Surrogate-model predictions

HfB2(10-11)/HoS(100) interface; surrogate r2SCAN+rVV10; work of separation (WoS): 1.75 J m⁻²
Ca3GeO(121)/MgBr2(0001) interface; surrogate r2SCAN+rVV10; work of separation (WoS): 0.4 J m⁻²
ZnO(10-10)/GdScO3(110) interface; surrogate r2SCAN+rVV10; work of separation (WoS): 1.51 J m⁻²
ScNiBi(110)/AgGaTe2(110) interface; surrogate r2SCAN+rVV10; work of separation (WoS): 1.62 J m⁻²
ZrB12(100)/GaP(100) interface; surrogate r2SCAN+rVV10 (remark: this method failed a lab check: work of separation); work of separation (WoS): 2.7 J m⁻²
YCuS2(001)/CdBr2(0001) [4H polytype] interface; surrogate r2SCAN+rVV10; work of separation (WoS): 0.21 J m⁻²
I41/a SrWO4(001) on I41/a CaMoO4(001); surrogate r2SCAN+rVV10; work of separation (WoS): 1.4 J m⁻²
Ce(001) coating on W2C(101); surrogate r2SCAN+rVV10 (remark: this method has passed no lab check, and failed one on pairs that react); interfacial cleavage energy: 4.05 J m⁻²
Y2C(10-14)/AlB2-type YSi2(10-10) interface; surrogate r2SCAN+rVV10; work of separation (WoS): 2.4 J m⁻²
P4132 Ta3Al2C(110) on F-43m LiZnN(100); surrogate r2SCAN+rVV10 (remark: this method failed a lab check: work of separation); work of separation (WoS): 2.79 J m⁻²
ZrIr3(100)/Ti3InN(100) interface; surrogate r2SCAN+rVV10; work of separation (WoS): 5.1 J m⁻²
Hf2Si(211)/Ca3SnO(110) interface; surrogate r2SCAN+rVV10 (remark: this method failed a lab check: work of separation); work of separation (WoS): 1.36 J m⁻²